Machine-learned estimates follow: all values approximate what the named method would give, and none is a calculation or measurement. Some random noise has been added.

Here the total binding energy for the dopant-decorated vacancy Ga3ZnV in germanium (remark: all defects neutral) is given by surrogate HSE06 as about 2.8 eV.
What does surrogate HSE06 give for the association energy (energy released on pairing, with all species neutral) of interstitial Zn with a single Bi atom replacing Si as its nearest neighbour in SiGe, ordered as zinc blende (the real alloy is random)? 0.44 eV.
Note on Al occupying one Ge site with C at an interstitial site as its nearest neighbour in SiGe, ordered as zinc blende (the real alloy is random) (remark: all defects neutral): pair binding energy with surrogate HSE06 is about 1.54 eV.
We consider a vacancy decorated with two Be and two P on adjacent substitutional sites in Ge (remark: all defects neutral), for which the surrogate HSE06 overall binding energy is 4.0 eV.
For interstitial Zn attached to a vacancy with one S on neighbouring lattice sites in silicon (remark: all defects neutral), the incremental interstitial binding energy expected from surrogate HSE06 is 4.5 eV.
This section concerns one Al atom in place of a host Ge atom immediately neighbouring a single Sn atom replacing Si in SiGe, ordered as zinc blende (the real alloy is random), whose neutral binding energy (referenced to the two isolated neutral defects, positive if pairing is favoured) in surrogate HSE06 is 0.3 eV.
Checked the surrogate HSE06 neutral-pair binding energy (positive when the pair is more stable than its separate neutral parts) for substitutional P with Ni substituting for Ge as its nearest neighbour in Ge (Fd-3m) and got 1.5 eV.
Modelling the defect in germanium made by adding an interstitial Nb atom to the vacancy-centred NV cluster (remark: all defects neutral) with surrogate HSE06, one finds that the stepwise interstitial binding energy is 4.4 eV.
For Ca on the Ge sublattice adjacent to one H atom in place of a host Ge atom in germanium, the neutral-state binding energy at the surrogate HSE06 level of theory is about 2.7 eV.
Surrogate HSE06 predicts the sequential binding energy (energy with which the preformed neutral cluster holds one further neutral interstitial) for interstitial S added to a vacant site bordered by two Se in substitutional positions in germanium to be 2.9 eV.
For a system consisting of Zn at an interstitial site held at a vacancy with two Si on neighbouring lattice sites in germanium, the surrogate HSE06 trapping energy (energy released when the neutral cluster binds one more neutral interstitial) is 4.9 eV.
At the surrogate HSE06 level, the pairing energy (isolated neutral defects minus neutral pair, positive if bound) for the first-neighbour pair formed by the Cd-on-Ge substitution and the B interstitial in germanium is 1.22 eV.
Modelling Ta at an interstitial site attached to a vacant site bordered by two Zn in substitutional positions in silicon with surrogate HSE06, one finds that the trapping energy (energy released when the neutral cluster binds one more neutral interstitial) is about 2.49 eV.
As for interstitial Al as a nearest neighbour of substitutional Ga on the Ge site in SiGe, the binding energy (separated minus paired, all defects neutral) with surrogate HSE06 comes out at 1.5 eV.
In the case of Ta occupying one Ge site adjacent to the Zr_i defect in Ge, the pairing energy (isolated neutral defects minus neutral pair, positive if bound) from surrogate HSE06 is about 1.6 eV.
For the trap binding energy (last interstitial only, all species neutral, positive if trapped) of a single Nb interstitial added to a complex of one vacancy and four Be on adjoining lattice sites in germanium, surrogate HSE06 yields 2.5 eV.
Surrogate HSE06 predicts the trap binding energy (last interstitial only, all species neutral, positive if trapped) for the complex formed when Cu at an interstitial site joins the C4V complex in Ge (Fd-3m) to be about 3.1 eV.
The surrogate HSE06 data give the pair binding strength (energy by which the neutral pair lies below its separate neutral constituents) for the first-neighbour pair formed by the Mn_i defect and interstitial W in Ge (Fd-3m) as 2.0 eV.
